To the reader: each result here is what a machine-learned model estimates the named functional would give, not a calculation or measurement. Some random noise has been added.

[ML-r2SCAN+rVV10] The relaxed interfacial work of separation for a film of aluminum (001) on titanium disilicide (111) (C54 type) with 8.2 atoms/nm² of H at the interface (remark: this method has passed no lab check, and failed one on pairs that react) is 1.5 J m-2.
Density functional theory with ML-r2SCAN+rVV10 puts the relaxed separation energy per unit area for an overlayer of nickel (001) on rutile-structured ruthenium dioxide (110) with S at 2.6 atoms per nm² at the buried interface (remark: this method has passed no lab check, and failed one on pairs that react) at about 1.8 J m-2.
For the interface between titanium nitride (001) and ilmenite-structured magnesium titanate (10-14) containing 5.3e14 atoms/cm² of B (remark: this method failed a lab check: a work of adhesion's change between two substrates), we find the ML-r2SCAN+rVV10 relaxed work of separation (impurity left on the energetically preferred surface) to be about 1.3 J m-2.
If you need the work of separation for the interface between barium (110) and rock salt-structured titanium carbide (110) containing 1.1e15 P atoms per square centimetre (remark: this method has passed no lab check, and failed one on pairs that react), ML-r2SCAN+rVV10 gives about 1.6 J m-2.
The table lists the ML-DFT (r2SCAN) impurity-modified work of separation for a film of tin (100) on ruthenium diboride-structured ruthenium diboride (210) with a sheet density of 1.3e15 Cl atoms per cm² at the interface (remark: not checked against measurements) as 0.6 J m-2.
Our ML-DFT (r2SCAN) estimate of the relaxed work of adhesion for tantalum (110) on N-terminated ε-Fe2N-structured ditantalum nitride (11-21) with 0.77 ML of Cl where the two meet (remark: not checked against measurements) is about 0.3 J m-2.
